- Li12SnGe3Pd8 in I-42m, No. 121: ML-DFT (r2SCAN) predicted band-gap energy 0.0 eV